Estimates, from a fitted model

For each compound: ML-estimated lattice constant a [Angstrom]; ML-estimated bulk modulus [GPa]
TbSrSi4N7 (P63mc): 6.16 181
EuNiPO (P4/nmm): 3.98 84
PbSn0.2Ti0.8O3 (P4mm): 3.93 79
Cd(PrO2)2 (Fd-3m): 8.1 122
B7Pd3 (P63mc): 3.87 212
SmFeSbO (P4/nmm): 4.07 82
Sr9Yb2Ge6O24 (R-3): 9.6 99
LaCdP2Ag (P-3m1): 4.31 68
Tl2Ca (P-3m1): 4.77 36.7
Hf5Sn2.52Si0.48 (P63/mcm): 8.4 119
NaGdI4 (I41/a): 7.9 15.0
Pd3Hf3Sb4 (I-43d): 9.3 121
BiNaRb2Cl6 (Fm-3m): 10.8 19.8
NiV2Ba3O9 (P-3m1): 5.85 105
Gd11Cd6Ge3.8Si0.2 (I4/mmm): 8.0 58
CeZn2Se2 (P4/nmm): 4.24 63
Zn3WO6 (Fm-3m): 7.0 151